Estimated by a model fitted to DFT

At the estimated HSE06 level, a nearest-neighbor pair of interstitial cobalt and a sodium atom occupying a hafnium site in monoclinic HfO2 in P21/c shows a fixed-charge binding energy for Na_Hf(-2) + Co_i(+2) → Na_Hf–Co_i(0) of 2.95 eV. At the surrogate HSE06 level, interstitial fluorine beside tellurium at a germanium site in diamond-cubic Ge shows a charge-neutral pair binding energy of 1.54 eV. According to ML-estimated HSE06, a N_i interstitial beside an extra, interstitial Li atom in α-quartz SiO2 in P3221 has a neutral complex dissociation energy of 5.43 eV. According to estimated HSE06, Se on O's site next to interstitial Co in monoclinic ZrO2 in P21/c has a binding energy of the +7 complex of -1.62 eV. At the ML-HSE06 level, an yttrium atom occupying a gallium site beside scandium replacing a zinc atom in InGaZnO4 in P2/m (an ordered alloy) shows a binding energy associated with Sc_Zn(+1) + Y_Ga(0) → Sc_Zn–Y_Ga(+1) of 0.1 eV. According to ML-HSE06, the nearest-neighbour configuration of an extra O atom between lattice sites and interstitial O in 2H-MoS2 has a binding energy (attraction positive) for O_i(0) + O_i(0) → O_i–O_i(0) of 0.34 eV. At the ML-predicted HSE06 level, one Lu atom in place of a host W atom immediately neighbouring the Mn interstitial in bulk 2H-WSe2 shows an energy lowering upon pairing, Lu_W(-1) + Mn_i(+2) → Lu_W–Mn_i(+1) of 1.96 eV. At the ML-HSE06 level, As on Ge's site next to interstitial K in rutile GeO2 shows a neutral-state association energy of 1.08 eV. At the surrogate HSE06 level, a Fe_Ga substitution next to hafnium on the gallium site in α-GaN shows an energy gain upon Fe_Ga(-1) + Hf_Ga(+1) → Fe_Ga–Hf_Ga(0) of 0.7 eV. According to ML-estimated HSE06, a single Cl atom replacing As in the first coordination shell of an extra Fe atom between lattice sites in zinc-blende GaAs has a fixed-charge binding energy for Cl_As(0) + Fe_i(0) → Cl_As–Fe_i(0) of 0.51 eV. According to estimated HSE06, a Bi_Si substitution paired with Sb substituting for Ge in SiGe, ordered as zinc blende (the real alloy is random) has a binding energy (positive if they attract) (Bi_Si(-1) + Sb_Ge(+1) → Bi_Si–Sb_Ge(0)) of 0.5 eV. At the ML-predicted HSE06 level, a complex of carbon in place of one oxygen atom and an O_i interstitial in β-Ga2O3 shows a binding energy (positive if they attract) (C_O(0) + O_i(0) → C_O–O_i(0)) of 2.03 eV. At the ML-predicted HSE06 level, the Mn_i defect with the Ag_C substitutional defect as its nearest neighbour in C in Fd-3m shows an energy released by the reaction Ag_C(-1) + Mn_i(+1) → Ag_C–Mn_i(0) of 4.92 eV. According to estimated HSE06, the Sn_Si substitutional defect adjacent to B occupying one Si site in HfSiO4 in I41/amd has an energy lowering upon pairing, B_Si(+1) + Sn_Si(+1) → B_Si–Sn_Si(+2) of 0.42 eV. At the ML-estimated HSE06 level, a nearest-neighbor pair of zirconium on the silicon site and a lanthanum atom occupying a silicon site in Si2N2O in Cmc21 shows a charge-conserving binding energy for La_Si(-1) + Zr_Si(0) → La_Si–Zr_Si(-1) of 0.27 eV. At the surrogate HSE06 level, substitutional Al on the Si site in the first coordination shell of interstitial Cl in silicon shows a binding energy (positive if they attract) (Al_Si(-1) + Cl_i(+1) → Al_Si–Cl_i(0)) of 1 eV.